Machine-learning estimates, not calculations

Cmcm CaSO4(100) on P42/mnm ZnF2(100) by estimated r²SCAN+rVV10 → interfacial work of separation 0.54 J m⁻²
VC (110) (rock salt structure) covered by Ca (001) by estimated r²SCAN+rVV10 (remark: this method has passed no lab check, and failed one on pairs that react) → interfacial work of separation 2.94 J m⁻²
P4/nmm HfSiS(001) on P4/nmm ZrSiSe(001) by estimated r²SCAN+rVV10 → interfacial work of separation 1.05 J m⁻²
AgGaTe2 (110)/CaWO4 (101) by estimated r²SCAN+rVV10 → interfacial work of separation 0.38 J m⁻²
Nd (0001)/NdZn (111) by estimated r²SCAN+rVV10 → interfacial work of separation 2.08 J m⁻²
AuSn4 (010)/TaAs2 (20-1) by estimated r²SCAN+rVV10 → interfacial work of separation 1.22 J m⁻²
YIr2 (111)/Ta2AlC (0001) by estimated r²SCAN+rVV10 → interfacial work of separation 4.63 J m⁻²
CdCl2 (0001)/TiS3 (101) by estimated r²SCAN+rVV10 → interfacial work of separation 0.16 J m⁻²
Cs2PtCl6 (110)/Cu2O (110) by estimated r²SCAN+rVV10 → interfacial work of separation 0.5 J m⁻²
V3B4 (112)/CaAgAs (10-10) by estimated r²SCAN+rVV10 (remark: this method failed a lab check: work of separation) → interfacial work of separation 2.58 J m⁻²
PtSn (10-11)/K2PtS2 (011) by estimated r²SCAN+rVV10 (remark: this method failed a lab check: work of separation) → interfacial work of separation 0.86 J m⁻²
TiSi2 (111) (C49 structure) covered by Sr (111) by estimated r²SCAN+rVV10 (remark: this method has passed no lab check, and failed one on pairs that react) → interfacial work of separation 1.73 J m⁻²